Rough figures, taken from calculations and perturbed at random

At the approximate HSE06 level, Ge on Si's site next to interstitial H in 4H-SiC (space group P63mc) shows a binding energy with the Fermi level at the conduction band's bottom of 0.33 eV. At the approximate HSE06 level, the Y_Hf-Li_i pair in monoclinic HfO2 (remark: some electrons of Y_Hf–Li_i(-2) may be the host's own) shows a position of the 0/-2 level above the VBM of 5.35 eV.